# Machine-learning estimates for materials that may not exist

When cubic AgCl(100) deposited on orthorhombic Ag2BaSnS4(001) is calculated with ML-r2SCAN+rVV10 with HSE06 band edges, the valence band offset (AgCl relative to Ag2BaSnS4) is -1.01 eV. We ran ML-r2SCAN+rVV10 on monoclinic SrTe3S4 in Pm and found that its hole mass is 0.55 mₑ. We ran ML-r²SCAN on largely disordered AlBe in contact with ZrO2, with 4.5 interfacial O atoms per nm² (remark: a learned potential made the glass; this method failed a lab check) and found that its effective work function is 3.57 eV. When the (010) surface of PON in Cc is calculated with ML-r²SCAN, the ionization potential is 8.61 eV. When the tetragonal Ra3GeO5(312) surface in I4/mcm (from the bulk band edges) is calculated with ML-r²SCAN, the ionization potential is 3.02 eV. When tetragonal Ti2N(210) on trigonal Mg4Ta2O9(0001) is calculated with ML-r2SCAN+rVV10 with HSE06 band edges (remark: this method failed a lab check), the electron injection barrier is 0.73 eV. We ran ML-RPBE on the tetragonal niobium silicide Nb3Si(110) surface in P42/n and found that its E_ads(N) from RPBE is -1.54 eV. We ran ML-r2SCAN+rVV10 on amorphous Hf85Sc8Y7 oxide (remark: a learned potential made the glass) and found that its density is 8.86 g/cm3. When monoclinic NaScSi2O6 in C2/c is calculated with ML-r²SCAN, the G is 65 GPa. When the KNbO3/Sr0.5Ba0.5ZrO3 heterojunction on a (001) CaZrO3 substrate is calculated with an ML model of a dielectric-dependent hybrid + SOC (remark: this method failed a lab check), the conduction band offset (Ba0.5Sr0.5ZrO3 relative to KNbO3) is 2.20 eV. We ran ML-r2SCAN+rVV10 with HSE06 band edges on In(101) in contact with Ti-terminated PbTiO3(100) (tetragonal perovskite type) and found that its electron injection barrier is 0.61 eV. When amorphous ZrO2-doped WO3 (9 mol% ZrO2) is calculated with ML-r²SCAN (remark: a learned potential made the glass), the static dielectric constant is 12.0. We ran ML-r2SCAN+rVV10 on a-HfO2-ZrO2-Y2O3 (35.5 mol% ZrO2 and 7.5 mol% Y2O3, balance HfO2) (remark: a learned potential made the glass) and found that its density is 7.60 g/cm3. We ran ML-r²SCAN on crystalline Al3Ir in contact with HfO2 (remark: a learned potential made the glass; this method failed a lab check) and found that its effective work function is 3.54 eV. We ran ML-r²SCAN on cubic intermetallic KSc2Au in F-43m and found that its formation enthalpy is -0.14 eV/atom. When the VNi3–AlP(110) interface is calculated with ML-r2SCAN with HSE06 band edges (remark: this method failed a lab check), the electron injection barrier is 0.73 eV. When TaAl3 on 4H-SiC(000-1) is calculated with ML-r2SCAN with HSE06 band edges (remark: this method failed a lab check), the electron injection barrier is 2.25 eV. When a radium-on-scandium antisite in monoclinic radium iron scandium oxide Ra2FeScO6 in P21/c is calculated with ML-r2SCAN with HSE06 band edges (remark: further charges may be stable), the ε(0/1-) − E_v is 0.73 eV. We ran ML-HSE06 + SOC on In0.375Ga0.625As0.0625Sb0.9375/In0.9375Ga0.0625As on In0.875Al0.125As(001) (remark: this method failed a lab check) and found that its conduction band offset (In0.9375Ga0.0625As relative to In0.375Ga0.625As0.0625Sb0.9375) is -0.76 eV. When orthorhombic francium potassium zirconium oxide FrKZrO3 in Cmcm is calculated with ML-r²SCAN, the hole mass is 2.63 mₑ. We ran ML-r2SCAN+rVV10 on rhombohedral Sr3Ga6Co6BAs in R-3m and found that its estimated band gap is 0.00 eV. When a-SiO2-BaO-Y2O3 (26.3 mol% BaO and 5.3 mol% Y2O3, balance SiO2) is calculated with ML-r2SCAN with HSE06's shift (remark: a learned potential made the glass; this method failed a lab check), the estimated optical band gap E_g from the Tauc plot is 6.34 eV. We ran ML-r2SCAN+U on monoclinic Sb2CuMnO6 in C2/m (remark: without LO-TO splitting) and found that its ω_max(Γ) is 684 cm-1. When the PdSb2–SiGe(001) interface is calculated with ML-r²SCAN, the specific interface energy γ_i is 0.78 J/m^2.